This document contains no calculations or measurements, only machine-learned estimates of what each named method would give. Some random noise has been added.

For the interstitial-to-cluster binding energy of one Au atom in an interstitial position attached to the B3V cluster in diamond cubic Si (remark: all defects neutral), ML-HSE06 yields about 5.04 eV.
The entry for a W–N defect pair (Wᵢ–N(Si)) in silicon-I records the ML-HSE06 pairing energy (> 0 is attractive) for neutral defects as about 2.1 eV.
Q: What is the ML-HSE06 binding energy (positive if they attract) (between neutral defects) for a Sc–C defect pair (Sc<sub>Si</sub>–C<sub>i</sub>) in diamond cubic Si? A: 2.6 eV.
For reference, the ML-HSE06 binding energy (positive if they attract) (between neutral defects) for a defect pair of substitutional Ba and substitutional Nb in diamond cubic Si is about 3.79 eV.
The ML-HSE06 pairing energy for neutral defects (positive if bound) for a complex of the sodium interstitial and the platinum interstitial in zinc blende GeSi (#216, long-range-ordered alloy) is 1.3 eV.
Property: E_bind for neutral defects (isolated defects minus complex); system: the Cd_Ge–Ru_Ge center in α-Ge; ML-HSE06 value: 0.31 eV.
Estimated pair binding energy (positive = bound) for neutral defects for a Cu interstitial adjacent to Y on the Ge site (Cu_i–Y_Ge) in zinc-blende Si0.5Ge0.5 (an ordered alloy) (ML-HSE06): 2.2 eV.
The ML-HSE06 result for the total binding energy of a vacancy with one Bi and one Al on neighbouring lattice sites in diamond-cubic Ge (remark: all defects neutral) is 2.34 eV.
The ML-HSE06 prediction for the total binding energy (energy released on assembling the neutral cluster from isolated neutral defects) of a vacant site bordered by one P and three Al in substitutional positions in diamond-cubic Ge (Fd-3m) is 3.10 eV.
Using ML-HSE06, we find that the sequential binding energy (energy with which the preformed neutral cluster holds one further neutral interstitial) for an extra O atom between lattice sites trapped by the dopant-decorated vacancy Sb3V in diamond-cubic Ge is 1.1 eV.
The table lists the ML-HSE06 sequential binding energy (energy with which the preformed neutral cluster holds one further neutral interstitial) for an extra O atom between lattice sites attached to the dopant-decorated vacancy Mg2V in diamond-cubic Ge (Fd-3m) as 2.9 eV.
The ML-HSE06 pairing energy for neutral pair from neutral constituents (positive if bound) for Cr on Ge's site next to interstitial Fe in zinc-blende SiGe (F-43m, an ordered alloy) is about 2.28 eV.
As for a complex of the nickel interstitial and germanium-site palladium (Ni_i–Pd_Ge) in zinc-blende Si0.5Ge0.5 (F-43m, ordered alloy structure), the association energy (> 0 is attractive) for neutral pair from neutral constituents with ML-HSE06 comes out at 1.0 eV.
If you need the total vacancy-dopant binding energy for the BP3V cluster in elemental silicon-I (remark: all defects neutral), ML-HSE06 gives about 5.84 eV.
ML-HSE06 binding energy (positive if they attract) (between neutral defects) for a nearest-neighbor Cu$_\text{i}$–In$_\text{Ge}$ pair in α-germanium: 1.1 eV.
